These calculated values have been blurred a little, so none is exact.

The approximate DFT (r2SCAN) functional places the binding energy of the complex ((Zn<sub>Al</sub>-Zn<sub>Al</sub>)<sup>0</sup> formed from Zn<sub>Al</sub><sup>0</sup> + Zn<sub>Al</sub><sup>0</sup>, isolated defects minus complex) for a complex of a Zn-for-Al substitution and a Zn-for-Al substitution in α-alumina at about 0.36 eV.
The entry for a complex of a C-for-B substitution and a N vacancy in c-boron nitride (remark: C_B–v_N can rearrange into a lower defect; v_N can rearrange into a lower defect) records the approximate DFT (r2SCAN) binding energy of the complex ((C<sub>B</sub>-V<sub>N</sub>)<sup>0</sup> formed from C<sub>B</sub><sup>+</sup> + V<sub>N</sub><sup>-</sup>, isolated defects minus complex) as about 3.00 eV.
If you need the binding energy of the complex ((Ga<sub>Sn</sub>-H<sub>i</sub>)<sup>0</sup> formed from Ga<sub>Sn</sub><sup>-</sup> + H<sub>i</sub><sup>+</sup>, isolated defects minus complex) for a complex of a Ga-for-Sn substitution and a H interstitial in rutile tin dioxide, approximate PBE0 gives about 1.0 eV.
Within the approximate PBE0 approximation, the binding energy of the complex ((Y<sub>Hf</sub>-H<sub>i</sub>)<sup>2-</sup> formed from Y<sub>Hf</sub><sup>-</sup> + H<sub>i</sub><sup>-</sup>, isolated defects minus complex) for a complex of an Y-for-Hf substitution and a H interstitial in orthorhombic hafnium oxide (HfO<sub>2</sub>) (Pca2<sub>1</sub>) takes the value 0.1 eV.
